# Machine-learning estimates for real and hypothetical materials (not first-principles results)

Crystal & Symmetry & Case & Theory & Result \\
\hline
LaZnS$_3$ & P2$_1$/c & - & ML-HSE06 hybrid DFT & double refraction 0.152 \\
GaAl$_4$As$_5$ & I$\bar{4}$ & at T = 300 K & ML-r2SCAN+rVV10 & v$_{median}$ of heat-carrying phonons 2.94 km s⁻¹ \\
Tl$_4$MnOSe$_6$ & P6$_3$mc & - & ML-r2SCAN and PBEsol+U & sum of infrared (IR) band intensities 4169 km/mol \\
CsZn₂HP₂O₈ & Cmce & (010) face & ML-r2SCAN meta-GGA & predicted surface gap 4.47 eV \\
PdGaAl4 & I41/amd & - & ML-r2SCAN meta-GGA & elastic modulus c$_{33}$ 160 GPa \\
CsTlF4 & P-3m1 & - & ML-r2SCAN meta-GGA & double refraction 0.046 \\
cobalt rhodite & Imma & - & ML-r2SCAN+U & magnetization 0.003 T \\
Ca2LaGaO & Pmm2 & - & ML-r2SCAN meta-GGA & elastic modulus c$_{12}$ 31 GPa \\
AgSc4AlTe8 & P-42m & - & ML-r2SCAN+rVV10 shifted to the HSE06 gap & α$_{dir}$(589 nm) 6.6 per μm \\
WNi$_3$ & Pmmn & - & ML-r2SCAN meta-GGA & Fermi-level density of states g(E$_F$) in the presence of SOC 0.642 per eV per atom \\
NaCuZrF₇ & Cmcm, orthorhombic & - & ML-r2SCAN meta-GGA & phonon contribution to the Helmholtz free energy (T = 200 K) 34.1 meV atom⁻¹ \\
TlSbBr4 & P21/c & - & ML-r2SCAN + spin-orbit coupling & spin-splitting parameter α of the valence band 0.0000 eV Å \\
Li3RhH6 & Pnma & (001) surface, from the bulk band edges & ML-r2SCAN meta-GGA & conduction band minimum below the vacuum level 2.58 eV \\
La$_3$NbGaIr & R$\bar{3}$m & - & ML-r2SCAN meta-GGA & atomization energy per atom 5.09 eV atom⁻¹ \\
CuScZrS$_4$ & Imma & - & ML-r2SCAN+rVV10 & elastic modulus c$_{44}$ 43.8 GPa \\
FrNaGa2H8 & R-3m & - & ML-r2SCAN meta-GGA & m$_h$ (∥ ab) 2.13 mₑ \\
HfCl3 & R-3m & - & ML-r2SCAN+rVV10 & specific isochoric heat capacity c$_v$ at T = 298 K 0.324 J/(g K) \\
O$_3$RuAl$_9$Si$_5$ & P$\bar{6}$2m & - & ML-r2SCAN meta-GGA & ε$_2$^inter(0.75 eV) 17.0 \\
C$_{14}$H$_{10}$CdP$_6$O$_6$ & C2/c & - & ML-r2SCAN meta-GGA & bandgap (r2SCAN, SOC not included) 3.44 eV \\
CaNiTi(PO4)3 & R3 & - & ML-r2SCAN+U & predicted dE_g^dir/d ln V -3.84 eV \\
Y6Cr5In & Cmmm & - & ML-r2SCAN meta-GGA & ε$_2$^inter(0.5 eV) 37.6 \\
BiGd$_4$Te$_8$ & R$\bar{3}$ & - & ML-r2SCAN+U & logarithmic derivative of the magnetic moment with respect to volume 0.03 \\
MgCu9Zn2 & P4/mbm & - & ML-r2SCAN meta-GGA & R(450 nm) 53.8 % \\
LiFeAgF$_4$ & Cccm & - & ML-r2SCAN+U+rVV10 & logarithmic derivative of the magnetic moment with respect to volume 0.00 \\